## La2Si3O9 (space group P63/m), neutral O vacancy, O-rich
ML-r²SCAN results
defect formation enthalpy ΔHf: 5.75 eV